Machine-learning estimates for real and hypothetical materials (not first-principles results):

We ran ML-r2SCAN with HSE06 band edges on a Lu/6H-SiC(0001) stack (remark: this method failed a lab check) and found that its electron barrier is 1.1 eV.
When a TiRu/6H-SiC(0001) stack is calculated with ML-r2SCAN with HSE06 band edges (remark: this method failed a lab check), the electron barrier is 1.1 eV.
When a TaRh3/GaP(001) stack is calculated with ML-r2SCAN with HSE06 band edges (remark: this method failed a lab check), the electron barrier is 1.1 eV.
When LaOs2 on ZnO(000-1) is calculated with ML-r2SCAN with HSE06 band edges (remark: this method failed a lab check), the electron barrier is 0.1 eV.
When Pt5Ga3 on F-terminated diamond(111) is calculated with ML-r2SCAN with HSE06 band edges (remark: this method failed a lab check), the electron barrier is 1.0 eV.
We ran ML-r2SCAN with HSE06 band edges on a Ni3B/AlGaAs2(110) stack (remark: this method failed a lab check) and found that its electron barrier is 0.8 eV.
We ran ML-r2SCAN with HSE06 band edges on a RuZn3/Si(111) stack, with segregated O (remark: this method failed a lab check) and found that its electron barrier is 0.6 eV.
When a HfRh/Si(110) stack, with segregated Se is calculated with ML-r2SCAN with HSE06 band edges (remark: this method failed a lab check), the electron barrier is 0.4 eV.
When a ZrGe/AlN(000-1) stack is calculated with ML-r2SCAN with HSE06 band edges (remark: this method failed a lab check), the electron barrier is 2.2 eV.
We ran ML-r2SCAN with HSE06 band edges on Nb3Rh on ZnO(10-10) (remark: this method failed a lab check) and found that its electron barrier is -0.1 eV.
We ran ML-r2SCAN with HSE06 band edges on a TiCu2Al/GaN(000-1) stack (remark: this method failed a lab check) and found that its electron barrier is 0.9 eV.
When a Ti2Pd3/GaN(10-10) stack is calculated with ML-r2SCAN with HSE06 band edges (remark: this method failed a lab check), the electron barrier is 0.6 eV.
When an YZn/AlGaN2(000-1) stack is calculated with ML-r2SCAN with HSE06 band edges (remark: this method failed a lab check), the electron barrier is 1.8 eV.
When a HfZn2/4H-SiC(0001) stack is calculated with ML-r2SCAN with HSE06 band edges (remark: this method failed a lab check), the electron barrier is 1.0 eV.
We ran ML-r2SCAN with HSE06 band edges on a Hf3Ge2/Si(111) stack (remark: this method failed a lab check) and found that its electron barrier is 0.4 eV.
When a Ba/c-BN(001) stack is calculated with ML-r2SCAN with HSE06 band edges (remark: this method failed a lab check), the electron barrier is 3.2 eV.
When a Ti5Si3/diamond(111) stack is calculated with ML-r2SCAN with HSE06 band edges (remark: this method failed a lab check), the electron barrier is 4.0 eV.
When a ScPd2Ga/β-Ga2O3(001) stack is calculated with ML-r2SCAN with HSE06 band edges (remark: this method failed a lab check), the electron barrier is 0.0 eV.
When AuCu3 on GaAs(001) is calculated with ML-r2SCAN with HSE06 band edges (remark: this method failed a lab check), the electron barrier is 0.7 eV.
We ran ML-r2SCAN with HSE06 band edges on V3Sn on ZnO(0001) (remark: this method failed a lab check) and found that its electron barrier is -0.7 eV.
When YIn on GaN(10-10) is calculated with ML-r2SCAN with HSE06 band edges (remark: this method failed a lab check), the electron barrier is 0.9 eV.
When AuCu3 on InGaAs2(110) is calculated with ML-r2SCAN with HSE06 band edges (remark: this method failed a lab check), the electron barrier is 0.0 eV.
We ran ML-r2SCAN with HSE06 band edges on a ScNi2/diamond(110) stack (remark: this method failed a lab check) and found that its electron barrier is 4.2 eV.
When a MoN/c-BN(001) stack is calculated with ML-r2SCAN with HSE06 band edges (remark: this method failed a lab check), the electron barrier is 3.9 eV.
We ran ML-r2SCAN with HSE06 band edges on a ScPd/β-Ga2O3(-201) stack (remark: this method failed a lab check) and found that its electron barrier is -0.3 eV.
We ran ML-r2SCAN with HSE06 band edges on an Ag3Sb/c-BN(110) stack (remark: this method failed a lab check) and found that its electron barrier is 2.2 eV.
We ran ML-r2SCAN with HSE06 band edges on a NbC/GaAs(110) stack (remark: this method failed a lab check) and found that its electron barrier is 0.5 eV.
We ran ML-r2SCAN with HSE06 band edges on a LaZn/diamond(110) stack (remark: this method failed a lab check) and found that its electron barrier is 4.3 eV.
We ran ML-r2SCAN with HSE06 band edges on a ScNi2/AlP(001) stack (remark: this method failed a lab check) and found that its electron barrier is 0.4 eV.
We ran ML-r2SCAN with HSE06 band edges on ZrZn on SiGe(001) (remark: this method failed a lab check) and found that its electron barrier is 0.5 eV.
When a Zr2Si/diamond(001) stack is calculated with ML-r2SCAN with HSE06 band edges (remark: this method failed a lab check), the electron barrier is 4.0 eV.
We ran ML-r2SCAN with HSE06 band edges on Ni5Ga3 on Si(111) (remark: this method failed a lab check) and found that its electron barrier is 0.5 eV.